formula	space group	case	functional	remark	result
non-crystalline GeSrAlOx (Ge:Sr:Al = 49:26:25)	-	-	an ML model of a learned potential	-	dens. 3.68 g/cm^3
amorphous Hf45Al26Ba17Zr12 oxide	-	-	ML-r2SCAN with HSE06's shift	a learned potential made the glass; this method failed a lab check	predicted Tauc bandgap Eg 5.52 eV
Sr3CoTi2O9	#164	-	ML-r2SCAN+U	-	me* 3.4 m_0
Pb5ZrTi4O15 (PZT 20/80)	#35	La_{Pb} defect	ML-HSE06	further charges may be stable	(0/+1) thermodynamic transition level above the valence band edge 3.01 eV
Y24Th9BeMo3Pd8	P1	-	ML-r2SCAN	-	predicted electronic band gap 0.00 eV
KErP2S7	#14	one phosphorus and one potassium atom with their lattice sites swapped, charge: 0	ML-r2SCAN+rVV10	-	total energy change on exchanging the positions of two nearby atoms 3.66 eV
WIr3/InGaAs2(001) interface	-	-	ML-r2SCAN	-	energy per unit interface area 1.40 J/m²
Ba5Sb4	#64	H_{i} defect	ML-r2SCAN+rVV10 with HSE06 band edges	further charges may be stable	(0/+1) thermodynamic transition level above the valence band edge 0.32 eV
AlGaSb (Al content 6.25%)/In0.4375Al0.5625As0.5625Sb0.4375 heterostructure, (001) orientation, at the in-plane lattice constant of GaSb	-	-	ML-HSE06+SOC	this method failed a lab check	band offset VBM(Al0.0625Ga0.9375Sb) − VBM(In0.4375Al0.5625As0.5625Sb0.4375) 0.50 eV
tetragonal TiAlN2(001) [rock salt (100)]/cubic CaSe(100)	-	-	ML-r2SCAN+rVV10 with HSE06 band edges	this method failed a lab check	n-type Schottky barrier height 0.11 eV
Ge5Ba17As2O48	#1	-	ML-HSE06	-	predicted electronic band gap 4.71 eV
1L-MoTe2 in contact with Ti(0001)	-	-	ML-r2SCAN+rVV10	-	work of separation without relaxation 1.61 J/m²